Estimates for ideal, clean interfaces

a C2/m As$_2$Te$_3$ (001)/P-3m1 Sm$_2$O$_2$Se (01-11) junction was studied in ML-estimated r²SCAN+rVV10, where its work of separation W$_{sep}$ equals 0.36 J/m2. a Pm-3m Rb$_3$AuO (110)/Pnma Sb$_2$S$_3$ (100) junction was studied in ML-estimated r²SCAN+rVV10, where its work of separation W$_{sep}$ equals 0.57 J/m2. Within ML-estimated r²SCAN+rVV10, an Im-3m Li (110)/I4$_1$/amd LuPO$_4$ (100) junction (remark: this method failed a lab check: work of separation) is found to have a work of separation W$_{sep}$ of 1.01 J/m2. a P6$_3$/mmc Nb$_2$GaC (0001)/P-6m2 MoP (10-10) junction was studied in ML-estimated r²SCAN+rVV10, where its work of separation W$_{sep}$ equals 4.61 J/m2.